Estimates, from a fitted model

For each compound: ML-estimated static dielectric constant ε(0); ML-estimated polycrystalline Young's modulus [GPa]
K0.7Ba0.3SbO3, 12.6 170
CaO2 (I4/mmm), 10.4 134
SrSnGe3O9, 8.7 113
Ca3Nb2ZnO9, 34.8 173
RbHf4H4BrP2O3, 13.2 94
Ca3Sr2(ClO2)2, 11.0 98
Rb2Pb3Br8, 20.6 19.0
SmZrTaO6, 30.1 203